Neural-network predictions for real and hypothetical materials

Crystal  Symmetry  Case  Theory  Remark  Result
Ca3Gd8MgTi4  P4/mmm, #123  -  ML-r2SCAN+rVV10  -  bulk modulus 37 GPa
Ge3SiTe5  R-3m  -  ML-HSE06  -  estimated band gap 0.0 eV
La8Gd12O35  P-1  -  ML-r2SCANh  -  electronic permittivity 4.0
LaCuOS  P4/nmm, #129  Cl substituting for La (Cl_La)  ML-r2SCAN with HSE06 band edges  further charges may be stable  transition level above valence band (0/-1) 0.5 eV
Pd6Zn7  Immm, #71  -  ML-PBEsol  -  resistivity at 300 K 6 μΩ cm
Sn  I4_1/amd, #141  dilute-limit Al incorporation  ML-r2SCAN  -  heat of solution from its element 0.4 eV
ZnBe3Te4  P3m1, #156  H in an interstitial position (H_i)  an ML model of the study of a defect (r2SCAN, against HSE06's band edges)  further charges may be stable  defect's formation energy in mid-gap, under the growth that favours it 1.3 eV
amorphous Si-Zn-O-N (cation ratio Si:Zn = 94:6, N/(N+O) = 0.83)  -  -  ML-r2SCAN  a learned potential made the glass  static dielectric constant 8
junction between ZnTe and AlxGa1−xSb (x = 0.4375), pseudomorphic on GaSb(001)  -  -  ML-HSE06+SOC  this method failed a lab check  hole barrier from the first layer into the second -0.6 eV
amorphous Zr0.6Al0.4O1.1N0.47 on Ga2AsP  -  -  ML-r2SCAN with hybrid band edges  a learned potential made the glass; this method failed a lab check  electron barrier 0.8 eV
MgSe  Cmmm, #65  temperature: 300 K  ML-r2SCAN+rVV10  -  isotopically pure lattice thermal conductivity 6 W/(m K)
Ag4Ir7Ga6  Im-3m, #229  (1 0 0) face  ML-r2SCAN  -  surface energy 1.6 J/m²
V(SO4)F3  Aem2, #39  -  ML-r2SCAN+rVV10  -  shear modulus 15 GPa
NaGa4Tc6NiAs11  C2, #5  -  ML-r2SCAN  -  shear modulus 68 GPa
Al2HfGa  P6_3/mmc, #194  neutral vacant Ga site (Va_Ga), Ga-rich regime  ML-r2SCAN+rVV10  -  formation energy 1.6 eV
Cu3F8·12H2O  P-1, #2  -  ML-HSE06  -  estimated band gap 4.5 eV
interface between Ca3Ni and amorphous Al2O3  -  -  ML-r2SCAN  a learned potential made the glass  unrelaxed work of separation 2.5 J/m²
amorphous Ca0.9Lu0.1O1.05 on MoSe2 monolayer  -  -  ML-r2SCAN with hybrid band edges  a learned potential made the glass; this method failed a lab check  electron barrier 2.8 eV
DyCo5P3  Pnma  (001) surface  ML-r2SCAN+rVV10  -  surface energy 2.3 J/m²
AgRh2Se3Br  P2_1/m, #11  F substituting for Se (F_Se)  ML-HSE06  further charges may be stable  transition level above valence band (+1/0) 0.8 eV
TlSn2SbO8  Cmmm  -  ML-r2SCAN+rVV10  -  static dielectric constant 13
YZr2Ga2  P4/mbm, #127  neutral vacant Y site (Va_Y), Y-rich regime  ML-r2SCAN  -  formation energy 3.2 eV
junction between InxAl1−xN (x = 0.125) and AlxGa1−xN (x = 0.8125), pseudomorphic on AlN(0001)  -  -  ML-HSE06+SOC  this method failed a lab check  electron barrier from the first layer into the second 0.5 eV
interface between NbRe and amorphous SiO2  -  -  ML-r2SCAN  a learned potential made the glass  unrelaxed work of separation 2.1 J/m²
TiN(100)/Pd4S(110) stack, lattice match 4  -  -  ML-r2SCAN+rVV10  this method failed a lab check  work of separation 2.6 J/m²
WB2 deposited on ZnTe(001)  -  -  ML-r2SCAN  -  interface energy 1.9 J/m²
amorphous SrSiTaOx (Sr:Si:Ta = 41:40:19)  -  -  ML-r2SCAN  a learned potential made the glass  formation energy -3.1 eV/atom
HfS2 monolayer/Ni(111) interface  -  -  ML-r2SCAN+rVV10  -  unrelaxed work of separation 1.3 J/m²
ScCu2Ga on 3C-SiC(110)  -  -  ML-r2SCAN  -  interface energy 1.7 J/m²
Sm(HSeO3)(SeO3)·2H2O  P2_12_12_1, #19  -  ML-HSE06  4f levels left out  estimated band gap 6.2 eV
TlCrVCl6  P-31c, #163  -  ML-HSE06  -  estimated band gap 2.1 eV
Y3In9Sn3Pd  Cmcm, #63  (0 2 1) face  ML-r2SCAN  -  work function 4.1 eV